Estimates for ideal, clean interfaces

Within ML-r²SCAN+rVV10, B2 TiRe(100) grown on orthorhombic BaPdS2(110) (remark: this method failed a lab check: work of separation) is found to have an interface separation energy of 3.3 J m⁻². fcc Al(110) grown on orthorhombic ScAlO3(100) was studied in ML-r²SCAN+rVV10 (remark: this method failed a lab check: work of separation), where its interface separation energy equals 1.7 J m⁻². Within ML-r²SCAN+rVV10, P63/mmc MoTe2(0001) on Cmce LaOS(201) is found to have an interface separation energy of 0.3 J m⁻². CsCl-type TbZn(110) grown on cubic TbHg(111) was studied in ML-r²SCAN+rVV10, where its interface separation energy equals 2 J m⁻².